Values estimated by a neural network for materials that may not exist (not simulated directly)

ML-r2SCAN+rVV10 run on triclinic ZnMnGa4Se8 (space group P-1) finished: hole mass = 2.65 m_e
ML-r2SCAN+U run on monoclinic TlMnCr2O8 (space group C2/m) finished: hole mass = 4.5 m_e
ML-r2SCAN+rVV10 run on orthorhombic ErSCl (space group Pmmn) finished: hole mass = 0.83 m_e
ML-r2SCAN+rVV10 run on monoclinic ZrTeSe4 (space group C2/m) finished: hole mass = 0.276 m_e
ML-r2SCAN+rVV10 run on triclinic Cs2K2Ca2Br3Cl3F2 (space group P-1) finished: hole mass = 7.9 m_e
ML-r2SCAN+rVV10 run on orthorhombic LiBaBiSe3 (space group Cmcm) finished: hole mass = 0.85 m_e
ML-r2SCAN+U run on triclinic Rb2TlAg5BiF11 (space group P-1) finished: hole mass = 3.7 m_e
ML-r2SCAN+rVV10 run on triclinic C20H17IP2O4 (space group P1) finished: hole mass = 10.9 m_e